| formula | space group | method | remark | estimated bandgap energy [eV] |
|---|---|---|---|---|
| Ca4SrSe5 | I-4 | ML-HSE06 hybrid DFT | - | 3.7 |
| orthorhombic In2CdAgLiS5 | #21 | ML-HSE06 hybrid DFT | - | 2.0 |
| triclinic C32H28N4CaSe8 | #2 | ML-HSE06 hybrid DFT | - | 2.1 |
| triclinic Ga2ZrMgO6 | #1 | ML-HSE06 hybrid DFT | - | 5.2 |
| rhombohedral Mo2ZnO7 | #148 | ML-HSE06 hybrid DFT | - | 5.1 |
| K2RbSeF8 | I-4m2 | ML-HSE06 hybrid DFT | - | 1.6 |
| FeHf7Zr8O32 | I-42m | ML-HSE06 hybrid DFT | - | 2.3 |
| orthorhombic CdSr2AsP | #36 | ML-HSE06 hybrid DFT | - | 1.4 |
| cubic AlIrRuHf | #216 | ML-HSE06 hybrid DFT | - | 0.5 |
| triclinic Ca9Ba6Si6C9S5 | #2 | ML-HSE06 hybrid DFT | - | 0.8 |
| orthorhombic C7H3N3O4 | #60 | ML-evGW0 | - | 4.6 |
| monoclinic BaSi2TeO8 | #12 | ML-HSE06 hybrid DFT | - | 4.8 |
| rhombohedral Na2Ge2TeS2 | #166 | ML-HSE06 hybrid DFT | - | 1.5 |
| monoclinic Ir2GeP2Te | #7 | ML-HSE06 hybrid DFT | - | 0.9 |
| monoclinic NiMg2Ba2F10 | #12 | ML-HSE06 hybrid DFT | - | 6.5 |
| BaNi2Se3 | P41212 | ML-HSE06 hybrid DFT | - | 1.6 |
| cubic Ni3P2O8 | #212 | ML-HSE06 hybrid DFT | - | 5.0 |
| trigonal Dy5CoB6O18 | #147 | ML-HSE06 hybrid DFT | 4f levels left out | 4.3 |
| tetragonal OsNiO4 | #109 | ML-HSE06 hybrid DFT | - | 0.3 |
| monoclinic C11H19NCa5 | #4 | ML-HSE06 hybrid DFT | - | 4.1 |
| rhombohedral Bi2(C3H2O6)3·6H2O | #155 | ML-HSE06 hybrid DFT | - | 5.1 |
| Sr2MnS3 | Pnma | ML-HSE06 hybrid DFT | - | 3.1 |
| hexagonal BiTlSe2 | #194 | ML-HSE06 hybrid DFT | - | 0.6 |
| hexagonal RhWP2 | #194 | ML-HSE06 hybrid DFT | - | 0.0 |